Machine-learning estimates for real and hypothetical materials (not first-principles results):

1. HfTi6Bi in Amm2: ML-DFT-r2SCAN minimum plasma energy ħω_p 1.46 eV
2. YRh2Ga in Pmmn: ML-DFT-r2SCAN minimum plasma energy ħω_p 2.87 eV
3. Sr3InMo2O9 in Pm: ML-DFT-r2SCAN minimum plasma energy ħω_p 0.50 eV
4. Fe6C3S in P2_1/m: ML-DFT-r2SCAN minimum plasma energy ħω_p 1.14 eV
5. La6HfMgGe in I222: ML-DFT-r2SCAN minimum plasma energy ħω_p 1.57 eV
6. Sr3Nb10Bi2Ir3N2 in R-3m: ML-DFT-r2SCAN minimum plasma energy ħω_p 1.33 eV
7. BaNi2Al in R-3m: ML-DFT-r2SCAN minimum plasma energy ħω_p 1.99 eV
8. ScNi3Al9 in R32: ML-DFT-r2SCAN minimum plasma energy ħω_p 3.11 eV
9. Rh2CuZn in P4/mmm: ML-DFT-r2SCAN minimum plasma energy ħω_p 5.23 eV
10. LaMn5Ge2 in Immm: ML-DFT-r2SCAN minimum plasma energy ħω_p 1.53 eV
11. La3In4Ag2 in C2/m: ML-DFT-r2SCAN minimum plasma energy ħω_p 2.04 eV
12. Mg8PdAg2 in C2/m: ML-DFT-r2SCAN minimum plasma energy ħω_p 5.80 eV
13. LaV3Cu5Ag3 in P3m1: ML-DFT-r2SCAN minimum plasma energy ħω_p 1.63 eV
14. Ca2IrAl3 in R-3m: ML-DFT-r2SCAN minimum plasma energy ħω_p 4.31 eV
15. Ta2MgCoIr2Zn2 in P3m1: ML-DFT-r2SCAN minimum plasma energy ħω_p 1.90 eV
16. Ta2VAu2 in I4/mmm: ML-DFT-r2SCAN minimum plasma energy ħω_p 2.92 eV
17. Mg2AlAg5 in Pbam: ML-DFT-r2SCAN minimum plasma energy ħω_p 7.03 eV
18. Ta6W2Pd in P21/m: ML-DFT-r2SCAN minimum plasma energy ħω_p 3.37 eV
19. YbK4As3 in P4/mmm: ML-DFT-r2SCAN minimum plasma energy ħω_p 0.47 eV
20. YCaRh2In4 in C2: ML-DFT-r2SCAN minimum plasma energy ħω_p 3.38 eV
21. Ba6La2GaSiGe2N3 in I4mm: ML-DFT-r2SCAN minimum plasma energy ħω_p 0.46 eV
22. Sc5RuZn4 in P4/mmm: ML-DFT-r2SCAN minimum plasma energy ħω_p 4.00 eV
23. Y2MnPd3As4 in P-4m2: ML-DFT-r2SCAN minimum plasma energy ħω_p 1.90 eV
24. GaHfCu4InAl in Pm: ML-DFT-r2SCAN minimum plasma energy ħω_p 4.06 eV
25. YCu2Ge2 in P4_2/nmc: ML-DFT-r2SCAN minimum plasma energy ħω_p 4.33 eV
26. YVGa in P4/nmm: ML-DFT-r2SCAN minimum plasma energy ħω_p 1.25 eV
27. Ba6AlZn in C2/m: ML-r2SCAN+rVV10 minimum plasma energy ħω_p 1.32 eV
28. Zn14GaAg3Pd in Pmma: ML-DFT-r2SCAN minimum plasma energy ħω_p 6.24 eV
29. Sc3Tl4Ge4 in Immm: ML-DFT-r2SCAN minimum plasma energy ħω_p 2.81 eV
30. Ni2GeSb in Pmma: ML-DFT-r2SCAN minimum plasma energy ħω_p 4.75 eV
31. Au8Ge in I4/mmm: ML-DFT-r2SCAN minimum plasma energy ħω_p 5.81 eV
32. Tb3Mg2ZrRh4 in P3m1: ML-DFT-r2SCAN minimum plasma energy ħω_p 2.89 eV